# Machine-learning estimates for possibly hypothetical materials

compound, symmetry, case, method, result
monoclinic Rb3Li3HfMgO6, "Cm, no. 8", -, ML-r²SCAN, hole mass 5 m0
orthorhombic V3SiO, "Cmcm, no. 63", -, ML-r²SCAN, electrical resistivity at 300 K 55 μΩ·cm
YAgHg2F8, I4/mmm, at 300 K, ML-r²SCAN, lattice thermal conductivity κ_pure of isotopically pure material 1.6 W/m-K
orthorhombic ZnIn4S7, "Pmn21, no. 31", T/K = 300, ML-r2SCAN+rVV10, lattice thermal conductivity κ_pure of isotopically pure material 1.7 W/m-K